Machine-learning estimates, not calculations

1. ordered Hf0.5Zr0.5O2 (space group No. 7), pair made of a substitutional gallium impurity at the hafnium site and a substitutional tantalum impurity at the zirconium site, ordered alloy structure: estimated HSE06 binding energy Eb (isolated defects minus complex) for Ga(Hf)[0] + Ta(Zr)[1+] ⇌ (Ga(Hf)–Ta(Zr))[1+] 0.18 eV
2. AlN, pair made of a substitutional iron impurity at the aluminum site and interstitial nickel: ML-predicted HSE06 binding energy Eb (isolated defects minus complex) for Fermi level at the valence band maximum -0.2 eV
3. c-BAs, pair made of a substitutional molybdenum impurity at the boron site and a substitutional silicon impurity at the boron site: ML-estimated HSE06 binding energy Eb (isolated defects minus complex) for Mo(B)[2+] + Si(B)[1+] ⇌ (Mo(B)–Si(B))[3+] -0.76 eV
4. monoclinic ZrO2 (space group P21/c), Cd on Zr's site next to Li on Zr's site: ML-estimated HSE06 binding energy Eb (isolated defects minus complex) for Cd(Zr)[0] + Li(Zr)[1-] ⇌ (Cd(Zr)–Li(Zr))[1-] 1.14 eV
5. wurtzite GaN (space group P63mc), As on N's site next to interstitial F: ML-HSE06 binding energy Eb (isolated defects minus complex) for Fermi level at the valence band maximum 1.68 eV
6. diamond-cubic Ge (space group Fd-3m), In on Ge's site next to interstitial Be: ML-predicted HSE06 binding energy Eb (isolated defects minus complex) for neutral pair from neutral constituents 0.88 eV
7. theta-Al2O3, pair made of a substitutional tantalum impurity at the aluminum site and a substitutional tungsten impurity at the aluminum site: ML-estimated HSE06 (remark: shallow levels aren't counted) (2+/1+) level relative to the valence band maximum 3.77 eV
8. beta-Ga2O3 (space group C2/m), I on O's site next to La on Ga's site: ML-estimated HSE06 (remark: shallow levels aren't counted) (2+/1+) level relative to the valence band maximum 0.76 eV
9. cubic Sc2O3 (space group No. 206), pair made of a substitutional beryllium impurity at the scandium site and an oxygen vacancy defect: ML-predicted HSE06 binding energy Eb (isolated defects minus complex) for Be(Sc)[0] + Vac(O)[2+] ⇌ (Be(Sc)–Vac(O))[2+] 1.25 eV
10. GaAs, pair made of a substitutional fluorine impurity at the arsenic site and a gallium antisite on the arsenic site: ML-estimated HSE06 binding energy Eb (isolated defects minus complex) for F(As)[0] + Ga(As)[2-] ⇌ (F(As)–Ga(As))[2-] 0.59 eV
11. monoclinic HfO2, pair made of a substitutional arsenic impurity at the oxygen site and a hafnium vacancy defect: ML-predicted HSE06 binding energy Eb (isolated defects minus complex) for As(O)[3+] + Vac(Hf)[4-] ⇌ (As(O)–Vac(Hf))[1-] 5.79 eV
12. alpha-SnO (space group P4/nmm), interstitial Cl next to interstitial Co: ML-estimated HSE06 (remark: shallow levels aren't counted) (1+/0) level relative to the valence band maximum 0.58 eV
13. GaP, diffusion of the Y(Ga)-Vac(Ga) complex, q=-3: ML-predicted r2SCAN migration barrier 2.33 eV
14. hcp Co (space group No. 194), diffusion of the C(Co)-Vac(Co) complex: estimated r2SCAN migration barrier 0.97 eV
15. alpha-quartz SiO2 (space group No. 154), pair made of a silicon vacancy defect and interstitial nitrogen: surrogate HSE06 (remark: shallow levels aren't counted) (2+/1+) level's depth below the conduction band minimum 6.88 eV
16. C (space group Fd-3m), Mg on C's site next to interstitial Cr: surrogate HSE06 (remark: shallow levels aren't counted) (0/1-) level relative to the valence band maximum 4.08 eV
17. zinc-blende InP (space group F-43m), Ti on In's site next to interstitial N: ML-estimated HSE06 (remark: shallow levels aren't counted) (2+/1+) level relative to the valence band maximum 0.08 eV
18. zinc-blende ZnS (space group F-43m), Hf on Zn's site next to Si on Zn's site: ML-predicted HSE06 binding energy Eb (isolated defects minus complex) for Hf(Zn)[2+] + Si(Zn)[0] ⇌ (Hf(Zn)–Si(Zn))[2+] 0.52 eV
19. alpha-quartz GeO2, pair made of a substitutional sodium impurity at the germanium site and interstitial hydrogen: surrogate HSE06 (remark: shallow levels aren't counted) (1-/2-) level relative to the valence band maximum 2.69 eV
20. tetragonal SrTiO3, pair made of a substitutional lutetium impurity at the titanium site and a substitutional scandium impurity at the titanium site: ML-estimated HSE06 (remark: shallow levels aren't counted) (1-/2-) level relative to the valence band maximum 0.54 eV
21. cubic Y2O3, pair made of a substitutional cadmium impurity at the yttrium site and a substitutional tellurium impurity at the oxygen site: surrogate HSE06 (remark: shallow levels aren't counted) (3+/1+) level relative to the valence band maximum 1.27 eV
22. anatase (TiO2), pair made of interstitial beryllium and interstitial beryllium: ML-estimated HSE06 binding energy Eb (isolated defects minus complex) for neutral pair from neutral constituents -0.26 eV
23. h-BN, pair made of a substitutional lanthanum impurity at the boron site and a nitrogen vacancy defect: ML-estimated HSE06 binding energy Eb (isolated defects minus complex) for La(B)[0] + Vac(N)[0] ⇌ (La(B)–Vac(N))[0] 4.32 eV
24. CoSi2 (space group Fm-3m), P migration by the vacancy mechanism, fluorite-type, on Co's site, paired with a vacancy of Co: ML-r2SCAN migration barrier 2.73 eV